Compound  Space group  Case  Method  Result
TiC  Fm-3m  (100) surface  ML-RPBE  E_ads(H) from RPBE -0.4 eV
Ba2ScNb2Te9Au  P-3  (0001) surface  ML-RPBE  E_ads(S) from RPBE 0.3 eV
(213)-oriented Nb5Zn2As surface  No. 140  -  an ML model of the study of adsorption in HSE06 (starting from r2SCAN's structures)  energy of adsorption of H2O from the Heyd–Scuseria–Ernzerhof (HSE06) functional -1.1 eV
(2-1-11)-oriented Mg16CuPt7 surface  No. 162  -  an ML model of the study of adsorption in HSE06 (starting from r2SCAN's structures)  energy of adsorption of CO from the Heyd–Scuseria–Ernzerhof (HSE06) functional -0.9 eV
Pd2Au3In3  P-62m  (10-10) surface  ML-r²SCAN  H adsorption energy (r2SCAN) -0.1 eV
(100)-oriented IrCo2Si3 surface  No. 14  -  an ML model of the study of adsorption in HSE06 (starting from r2SCAN's structures)  Cl adsorption energy (HSE06) -1.1 eV
(100)-oriented ScMgZnAl surface  No. 216  -  ML-RPBE  E_ads(O) from RPBE -2.3 eV
(100)-oriented Cu3Al2 surface  No. 63  -  ML-r²SCAN  CH3 adsorption energy (r2SCAN) 0.5 eV